Estimates for ideal, clean interfaces

{"formula": "cubic Cu15Si4(100) deposited on cubic CaO(100)", "xc": "ML-predicted r2SCAN+rVV10", "remark": "this method failed a lab check: work of separation", "work of separation [J/m²]": 1.27}
{"formula": "P63/mmc Cd(10-10) on Pm-3n Nb3Ge(110)", "xc": "ML-predicted r2SCAN+rVV10", "work of separation [J/m²]": 2.74}
{"formula": "W(110) [Im-3m] deposited on cubic ZrRh3(110)", "xc": "ML-predicted r2SCAN+rVV10", "work of separation [J/m²]": 5.36}
{"formula": "orthorhombic InGaN2(100) [wurtzite (11-20)] deposited on trigonal CaZn2As2(10-11)", "xc": "ML-predicted r2SCAN+rVV10", "work of separation [J/m²]": 1.46}